Crystal & Symmetry & Functional & Remark & Result \\
\hline
a-HfO$_{2}$–Be$_{3}$Mo interface & - & ML-DFT (r2SCAN) & a learned potential made the glass; this method failed a lab check & effective work function of the metal on the dielectric 3.7 eV \\
FeS$_{6}$Sc$_{2}$Ta & F222 & ML-DFT (r2SCAN) & - & plasma frequency ω$_{p}$ 1.2 eV \\